The ML-estimated volume per atom of Li2BH2NClF3 is 12.59 Å³ (room temperature).